Machine-learning estimates, not calculations

{"compound": "Fd-3m MgSc2S4(100) on R-3m KLaO2(10-14)", "method": "surrogate r2SCAN+rVV10", "work of separation [J/m2]": 1.06}